Surrogate-model predictions

ferroelectric orthorhombic hafnium dioxide, Ta substituting for Hf paired with Na substituting for Hf by ML-estimated HSE (remark: shallow levels aren't counted) -> (-2/0) charge transition level above the VBM 1.43 eV